Neural-network predictions for known or invented materials (not first-principles results)

Formula, Space group, System, Functional, Ionization potential [eV]
metavariscite (AlPO4·2H2O), -, "(010) slab, from the bulk band edges", ML-DFT (r2SCAN), 7.81
Na(AsF6)F, Pnma, "(010) surface, from the bulk band edges", ML-hybrid DFT (HSE06), 11.26